Machine-learning estimates, not calculations

Formula; Symmetry; System; Functional; Remark; Transition level above valence band (+1/0) [eV]
α-quartz SiO2; P3221; complex of nitrogen replacing an oxygen atom and a niobium atom occupying a silicon site; ML-HSE06; shallow levels aren't counted; 1.72